Estimated by a model fitted to DFT

estimated r2SCAN+rVV10 run on AlB2-type YSi2 (10-10) on top of β-PbF2 (110) (remark: this method failed a lab check: work of separation) finished: work of separation = 0.31 J/m²
estimated r2SCAN+rVV10 run on bcc K (100) on top of fcc Pt (111) finished: work of separation = 1.91 J/m²
estimated r2SCAN+rVV10 run on cubic TiRu (100) on top of bcc Nb (110) finished: work of separation = 4.88 J/m²
estimated r2SCAN+rVV10 run on orthorhombic PbCl2 (001) on top of trigonal TiS2 (0001) finished: work of separation = 0.29 J/m²
estimated r2SCAN+rVV10 run on tetragonal Nb4O5 (101) on top of tetragonal SrWO4 (101) (remark: this method failed a lab check: work of separation) finished: work of separation = 1.47 J/m²
estimated r2SCAN+rVV10 run on orthorhombic W2C (101) on top of tetragonal AlInAs2 (100) [zincblende (110)] (remark: this method failed a lab check: work of separation) finished: work of separation = 2.68 J/m²
estimated r2SCAN+rVV10 run on SiC (110) [F-43m] on top of rhombohedral AgScO2 (01-12) finished: work of separation = 2.49 J/m²
estimated r2SCAN+rVV10 run on I4/mmm VNi3(001) on Cmcm ZrGe2(010) finished: work of separation = 3.9 J/m²
estimated r2SCAN+rVV10 run on trigonal Ta2C (10-10) on top of orthorhombic SrSi6N8 (100) (remark: this method failed a lab check: work of separation) finished: work of separation = 4.01 J/m²
estimated r2SCAN+rVV10 run on tetragonal YB4 (100) on top of orthorhombic Ag2BaSnS4 (010) (remark: this method failed a lab check: work of separation) finished: work of separation = 2.1 J/m²
estimated r2SCAN+rVV10 run on Y (0001) deposited on YB2 (10−11) (remark: this method has passed no lab check, and failed one on pairs that react) finished: work of separation = 2.57 J/m²
estimated r2SCAN+rVV10 run on orthorhombic YF3 (010) on top of tetragonal CuGaSe2 (110) finished: work of separation = 0.34 J/m²